Machine-learning estimates, not calculations

| compound | space group | system | functional | result |
|---|---|---|---|---|
| Ge | Fd-3m | mobile interstitial Se with charge -2, diamond-cubic | ML-predicted HSE06 | activation energy for migration 1.11 eV |
| SnO2 | - | Pd interstitial, q = +3, rutile | ML-r2SCAN | diffusion barrier 0.87 eV |
| Sc2O3 | Ia-3 | Hf_Sc bound to a nearest-neighbour Sc vacancy [-2], bixbyite | estimated r2SCAN | activation energy for migration 3.22 eV |
| In2O3 | Ia-3 | diffusing H interstitials [-1], bixbyite | ML-predicted r2SCAN | migration energy 1.46 eV |
| Si2N2O | Cmc21 | germanium migration by the interstitial mechanism, orthorhombic, charge +4 | estimated r2SCAN | migration barrier 1.28 eV |
| Ta | Im-3m | lanthanum hopping via vacancies, bcc, on Ta's site, paired with a vacancy of Ta | ML-r2SCAN | long-range migration barrier 1.27 eV |
| rock-salt MgO | - | Na_Mg bound to a nearest-neighbour Mg vacancy with charge -3 | surrogate r2SCAN | migration barrier 1.98 eV |
| cubic C1 Ta1 | Fm$\bar{3}$m | vacancy-mediated vanadium diffusion on the C sublattice, rock-salt | ML-r²SCAN | migration barrier 4.27 eV |